Estimates for ideal, clean interfaces

Within estimated r2SCAN+rVV10, GaAs (110) deposited on ilmenite-type CaSnO₃ (01-12) is found to have a work of separation of 1.05 J/m². Within estimated r2SCAN+rVV10, P-3m1 BaMg2Bi2(10-11) on Pmc21 AlGaN2(110) [wurtzite (10-10)] is found to have a work of separation of 1.22 J/m². Within estimated r2SCAN+rVV10, P42/nmc ZrO2(001) on I4/mmm Sr3Ti2O7(001) is found to have a work of separation of 0.93 J/m². Within estimated r2SCAN+rVV10, CoPt (100) deposited on La₂Hf₂O₇ (110) (remark: this method failed a lab check: work of separation) is found to have a work of separation of 1.27 J/m².